Machine-learning estimates, not calculations

We ran estimated r²SCAN+rVV10 on fcc Cu(100) on top of pyrite-type PdSb2(100) and found that its W_sep is 1.9 J/m^2.